Machine-learning estimates, not calculations

Calculations on N migration by the vacancy mechanism in SiC in F-43m (3C, on C's site, paired with a vacancy of C, charge -2) with ML-predicted r2SCAN yield a migration barrier of 3.68 eV.